{"compound": "C4P2F12", "space_group": "#2", "system": "H interstitial", "method": "an ML model of the study of a defect (r2SCAN+rVV10, against HSE06's band edges)", "remark": "further charges may be stable", "defect formation energy at mid-gap under the most favorable growth conditions [eV]": 1.48}
{"compound": "GaTe", "space_group": "C2/m", "system": "interstitial Cu", "method": "an ML model of the study of a defect (r2SCAN+rVV10, against HSE06's band edges)", "remark": "further charges may be stable", "defect formation energy at mid-gap under the most favorable growth conditions [eV]": 1.27}
{"compound": "LuNbO4", "space_group": "C2/c", "system": "Sc on Nb's site, in the growth that favours it most", "method": "ML-r2SCAN with HSE06 band edges", "remark": "further charges may be stable", "defect formation enthalpy with the Fermi energy at midgap [eV]": -0.11}
{"compound": "Sm3Au3Bi4", "space_group": "I-43d", "system": "Pr on Sm's site, in the growth that favours it most", "method": "ML-r2SCAN+rVV10 with HSE06 band edges", "remark": "further charges may be stable", "defect formation enthalpy with the Fermi energy at midgap [eV]": -0.01}
{"compound": "CaMgSi (calcium magnesium silicide)", "space_group": "#62", "system": "O substituting for Si, defect formation energy minimized over growth conditions", "method": "ML-r2SCAN with HSE06 band edges", "remark": "further charges may be stable", "defect formation enthalpy with the Fermi energy at midgap [eV]": 2.14}
{"compound": "Al4Ga4As7P", "space_group": "#2", "system": "As self-interstitial, defect formation energy minimized over growth conditions", "method": "ML-r2SCAN with HSE06 band edges", "remark": "further charges may be stable", "defect formation enthalpy with the Fermi energy at midgap [eV]": 3.32}
{"compound": "Sr3MgTa2O9", "space_group": "P-3m1", "system": "Ta on Mg's site, in the growth that favours it most", "method": "ML-r2SCAN with HSE06 band edges", "remark": "further charges may be stable", "defect formation enthalpy with the Fermi energy at midgap [eV]": -2.72}
{"compound": "Na6LaSb3", "space_group": "#166", "system": "Eu substituting for Na, defect formation energy minimized over growth conditions", "method": "ML-r2SCAN+rVV10 with HSE06 band edges", "remark": "further charges may be stable", "defect formation enthalpy with the Fermi energy at midgap [eV]": 0.20}
{"compound": "SiC (silicon carbide)", "space_group": "#186", "system": "Ti substituting for Si", "method": "an ML model of the study of a defect (r2SCAN, against HSE06's band edges, with one trapped carrier's self-interaction removed)", "remark": "further charges may be stable", "defect formation energy at mid-gap under the most favorable growth conditions [eV]": 2.30}
{"compound": "Cu2MnSnSe2S2", "space_group": "C2", "system": "interstitial S, in the growth that favours it most", "method": "ML-r2SCAN+rVV10 with HSE06 band edges", "remark": "further charges may be stable", "defect formation enthalpy with the Fermi energy at midgap [eV]": 2.01}
{"compound": "K2CaTaAs3", "space_group": "#62", "system": "Hf substituting for Ta", "method": "an ML model of the study of a defect (r2SCAN+rVV10, against HSE06's band edges)", "remark": "further charges may be stable", "defect formation energy at mid-gap under the most favorable growth conditions [eV]": 0.30}